# Neural-network predictions

Calculations on Rb2SeCl8 [Cm] with ML-r2SCAN+U+rVV10 shifted to the HSE06 gap yield a n at 589 nm of 2.2.